Estimated by a model fitted to DFT

| crystal | space group | case | theory | result |
|---|---|---|---|---|
| β-Ga2O3 | - | Li–Mo complex (LiGa–MoGa) | ML-predicted hybrid DFT (HSE06) | binding energy of the complex for Li_Ga (q = -1) + Mo_Ga (q = +3) → (Li_Ga–Mo_Ga) (q = +2) (positive = bound) 1.66 eV |
| sapphire (Al2O3) | - | Ba–Mn complex (Ba_Al–Mn_i) | ML-hybrid DFT (HSE06) | binding energy of the complex for Ba_Al (q = -1) + Mn_i (q = 0) → (Ba_Al–Mn_i) (q = -1) (positive = bound) 0.3 eV |
| zincblende GaAs | - | Ag–In complex (AgGa–InGa) | surrogate hybrid DFT (HSE06) | binding energy of the complex for Ag_Ga (q = -2) + In_Ga (q = 0) → (Ag_Ga–In_Ga) (q = -2) (positive = bound) -0.03 eV |
| monoclinic HfO2 | P21/c | interstitial Cr next to interstitial F | ML-estimated hybrid DFT (HSE06) | binding energy of the complex for Fermi energy at the conduction band edge (positive = bound) -0.01 eV |